Estimated by a model fitted to DFT

monoclinic HfO2, Sc replacing a Hf atom next to Se substituting for O
functional: ML-estimated HSE06
binding energy associated with Sc_Hf(-1) + Se_O(0) → Sc_Hf–Se_O(-1): 0.31 eV